Neural-network predictions (not simulated directly).

We ran ML-DFT (r2SCAN) on KNa7Br2F6 (space group P-1) and found that its formation energy is -2.7 eV/atom.

When a boron atom occupying a silicon lattice site (B_Si) in Lu2Si2O7 (space group C2/m) is calculated with ML-hybrid DFT (HSE06) (remark: further charges may be stable), the transition level above valence band (0/-1) is 1.4 eV.

We ran ML-DFT (r2SCAN) on Sr2BeN2 (space group I4/mmm) (temperature: 300) and found that its mean lattice thermal conductivity with one isotope of each element at 300 K by the Boltzmann equation in r2SCAN is 9 W/(m K).

When an Ir (001) coating on rock salt-structured NaCl (110) is calculated with ML-r²SCAN+rVV10 (remark: this method failed a lab check), the work of separation is 0.8 J/m².

We ran ML-BEEF-vdW, on RPBE's structures on the (100) surface plane of BaRh2Al3 (space group Cmcm) and found that its adsorption energy of H by BEEF-vdW is -0.2 eV.

We ran ML-r²SCAN+rVV10 on Sn10H10Br2CoN2O2 (space group C2/c) and found that its hole mass is 2.4 m_e.

We ran ML-hybrid DFT (HSE06) on a nitrogen atom occupying a sulfur lattice site (N_S) in Ag2MgSiS4 (space group I-4) (remark: further charges may be stable) and found that its transition level above valence band (0/-1) is 0.6 eV.

When GaPd5BrCl (space group R3m) is calculated with ML-DFT (r2SCAN), the shear modulus is 16 GPa.

We ran ML-r²SCAN+U on the (10-10) surface plane of RaNiO3 (space group P63/mmc) (from the bulk band edges) and found that its ionization potential is 4.3 eV.

When the Fm-3m RbCl (100)/Pm-3m SrTiO3 (110) heterointerface is calculated with ML-r²SCAN+rVV10 with HSE06 band edges, the valence offset (film less substrate) is -1.0 eV.

When CuZnCr4Te8 (space group F-43m) is calculated with ML-r²SCAN+rVV10, the estimated band gap is 0.0 eV.

When glassy (Ta2O5)0.323(Al2O3)0.29(SiO2)0.258(SrO)0.129 is calculated with ML-DFT (r2SCAN) (remark: a learned potential made the glass), the formation energy is -3.1 eV/atom.

When a neutral Ba vacancy in BaSb2O6 (space group P-31m) (Ba-rich) is calculated with ML-DFT (r2SCAN), the formation energy is 12.9 eV.

We ran ML-DFT (r2SCAN) on HfTi3C4 (space group Pm-3m) and found that its resistivity at 300 K is 14 μΩ cm.

When a dilute As solute in Rh (space group Fm-3m) is calculated with ML-DFT (r2SCAN), the heat of solution from its element is -0.2 eV.

We ran ML-DFT (r2SCAN) on Ba2HfOS3 (space group Immm) and found that its estimated band gap is 2.0 eV.